tetragonal Ga7PtCN in P4/mmm
functional: ML-DFT (r2SCAN)
E_f: -0.1 eV per atom

orthorhombic Zr2Pd5Tc(112) surface in Pmm2
functional: ML-DFT (r2SCAN)
specific surface energy: 1.9 J/m²

Te0.52Se0.37Ge0.07Si0.04 glass
functional: an ML model of a learned potential
ρ_mass: 4.9 g/cm^3

Mg3TaPt4 in P-31m
functional: ML-DFT (r2SCAN)
shear modulus: 57 GPa